These calculated values have been blurred a little, so none is exact

HfO2 [Pca21], +1 state of interstitial Li, polar orthorhombic; approximate r2SCAN; energy barrier for diffusion (excluding formation) (along [0 0 1]) 1.62 eV
Hf0.5Zr0.5O2 in hafnia's polar orthorhombic form, with Hf and Zr in alternate (001) planes, nearest-neighbor pair of Mg replacing a Hf atom and substitutional Al on the Hf sublattice; approximate HSE06; fixed-charge binding energy (q = -3) 0.01 eV